Calculated results with some random noise added

{"formula": "HfO2", "sg": "Pca21", "case": "nearest-neighbor pair of strontium replacing a hafnium atom and strontium in place of one hafnium atom", "xc": "approximate HSE06", "ε(0/-1) above the valence band maximum [eV]": 0.81}
{"formula": "wurtzite AlN", "case": "first-neighbour pair formed by a vacant Al site and substitutional O on the N site", "xc": "approximate HSE06", "position of the -1/-2 level above the VBM [eV]": 2.09}